crystal	theory	remark	threshold shift [V]
amorphous SiO<sub>2</sub>/HfO<sub>2</sub> interface modified by an oxide layer of 75 at.% Sn and 25 at.% Gd on a cation basis	ML-r2SCAN meta-GGA	a learned potential made the glass; this method failed a lab check; the HfO2 is largely crystalline	-0.12
amorphous SiO<sub>2</sub>/HfO<sub>2</sub> interface modified by an oxide layer of 50 at.% B and 50 at.% Sr on a cation basis	ML-r2SCAN meta-GGA	a learned potential made the glass; this method failed a lab check; the HfO2 is largely crystalline	-0.78